Estimates from a network trained on simulations for materials that may not exist (not simulated directly):

We ran ML-DFT (r2SCAN) on the β-Ga2O3 (100)/rhodium silicide interface and found that its interface energy is 1.16 J/m².

When the silicon (100)/HfRh3 interface, with interfacial Hf is calculated with ML-DFT (r2SCAN), the interface energy is -0.99 J/m².

When the β-Ga2O3 (001)/TaRh3 interface is calculated with ML-DFT (r2SCAN), the interface energy is 1.82 J/m².

When the silicon (100)/MgPd interface, with interfacial Au is calculated with ML-DFT (r2SCAN), the interface energy is 0.57 J/m².